{"compound": "BaZnPtTe3", "space_group": "C2", "method": "ML-r2SCAN", "remark": "without LO-TO splitting", "highest Γ-point phonon frequency [cm⁻¹]": 201}
{"compound": "monolayer BiOBr on PtTe2", "method": "ML-r²SCAN+rVV10", "unrelaxed separation energy per unit area [J/m^2]": 0.22}
{"compound": "tetragonal AgTcO4(101)/TiO2(112) [I4_1/amd] heterojunction", "method": "ML-r²SCAN+rVV10 with HSE06 band edges", "E_v(AgTcO4) - E_v(TiO2) [eV]": 0.17}
{"compound": "cubic Sc6Hg2N", "space_group": "Fm-3m, cubic", "system": "(1 1 1) surface", "method": "ML-r2SCAN", "surface energy per unit area [J/m^2]": 1.29}
{"compound": "W3Al2B4", "space_group": "C2", "system": "(001) surface", "method": "ML-r2SCAN", "E_vac − E_F [eV]": 4.15}
{"compound": "amorphous Sb19Si14S40Te27", "method": "ML-HSE06", "remark": "a learned potential made the glass", "estimated electronic gap not counting tail states [eV]": 2.01}
{"compound": "hexagonal Y6PtSb2", "space_group": "P-62m, hexagonal", "system": "(10-10) surface", "method": "ML-r2SCAN", "E_vac − E_F [eV]": 3.11}
{"compound": "orthorhombic NdCoGe4", "space_group": "Cmmm, orthorhombic", "method": "ML-r2SCAN", "remark": "4f levels left out", "estimated band-gap energy [eV]": 0.00}